ML-r²SCAN predicts that Ti₂Zn₂Al intermetallic (space group P4/m) has a lowest plasma frequency of 2.45 eV. ML-r2SCAN+rVV10 predicts that the silver vanadium sulfide AgV₂S₆ (space group C2/m) has a lowest plasma frequency of 0.65 eV. ML-r²SCAN gives RhPt₂Cu₉ intermetallic (space group P4/mmm) a lowest plasma frequency of 5.50 eV. ML-r²SCAN gives Co₆NiIr₅ intermetallic (space group Immm) a lowest plasma frequency of 4.58 eV. ML-r²SCAN predicts that Sr₂AgLu intermetallic (space group Amm2) has a lowest plasma frequency of 1.83 eV. ML-r²SCAN predicts that MnNi₃Sn₁₀ intermetallic (space group P3m1) has a lowest plasma frequency of 3.07 eV. ML-r²SCAN gives Al₅In₄Sn intermetallic (space group Pm) a lowest plasma frequency of 7.71 eV. ML-r²SCAN gives Zr₆Zn₅Ga intermetallic (space group Immm) a lowest plasma frequency of 2.67 eV. ML-r²SCAN gives Al2Zn (space group C2/m) a lowest plasma frequency of 8.86 eV. ML-r²SCAN gives the barium indium hydride BaIn₂H₂ (space group P-3m1) a lowest plasma frequency of 0.77 eV. ML-r²SCAN gives Nb2Se3S (space group P3m1) a lowest plasma frequency of 0.72 eV. ML-r²SCAN gives Hf₃Zr₂Ni₅Ru₁₀ intermetallic (space group P4/mmm) a lowest plasma frequency of 3.44 eV. ML-r²SCAN predicts that Tb₄Ru₂PdSn intermetallic (space group R-3m) has a lowest plasma frequency of 3.58 eV. ML-r²SCAN gives Ca2AlNi2Ag (space group P-62m) a lowest plasma frequency of 3.57 eV. ML-r²SCAN predicts that PtRe2Rh (space group P4/mmm) has a lowest plasma frequency of 5.75 eV. ML-r²SCAN gives Hf₅CoIn₄ intermetallic (space group P4/mmm) a lowest plasma frequency of 1.95 eV. ML-r²SCAN predicts that Nb₂CuRu₅ intermetallic (space group Amm2) has a lowest plasma frequency of 3.58 eV. ML-r2SCAN+rVV10 predicts that Ti4BiSb2P (space group P2/m) has a lowest plasma frequency of 1.85 eV. ML-r²SCAN gives MgZr₉In₂ intermetallic (space group P4/mmm) a lowest plasma frequency of 2.59 eV. ML-r²SCAN predicts that Hf₃Bi₄Zn₂ intermetallic (space group C2/m) has a lowest plasma frequency of 1.97 eV. ML-r²SCAN gives Ru₃Pd₄MoSc₇Mg (space group Amm2) a lowest plasma frequency of 2.62 eV. ML-r²SCAN predicts that KZr8ZnN8 (space group I212121) has a lowest plasma frequency of 1.96 eV. ML-r²SCAN predicts that CaAl₃InGa intermetallic (space group P1) has a lowest plasma frequency of 3.65 eV. ML-r²SCAN gives the silver copper gallium fluoride Ag₂CuGaF₆ (space group P2₁/c) a lowest plasma frequency of 0.99 eV. ML-r2SCAN+rVV10 gives the strontium copper hafnium selenide Sr₂CuHfSe₅ (space group Cmc2₁) a lowest plasma frequency of 0.57 eV. ML-r²SCAN predicts that the gold gallium germanide Au₅Ga₄Ge (space group P4/mmm) has a lowest plasma frequency of 6.47 eV. ML-r²SCAN predicts that YAgSn intermetallic (space group P6₃mc) has a lowest plasma frequency of 1.23 eV. ML-r2SCAN+rVV10 predicts that the strontium silver telluride SrAg₅Te₄ (space group P6₃/mcm) has a lowest plasma frequency of 1.25 eV. ML-r²SCAN predicts that the zinc nickel silicide Zn₂NiSi₂ (space group P4/mbm) has a lowest plasma frequency of 4.03 eV. ML-r²SCAN gives HfAl₆Mg₅ intermetallic (space group Cmmm) a lowest plasma frequency of 4.20 eV. ML-r²SCAN predicts that SnAg₃Ga₂Ti₄YBa₂ (space group P1) has a lowest plasma frequency of 0.79 eV. ML-r²SCAN predicts that Li₇PH₁₀Pd₂ (space group Amm2) has a lowest plasma frequency of 1.09 eV.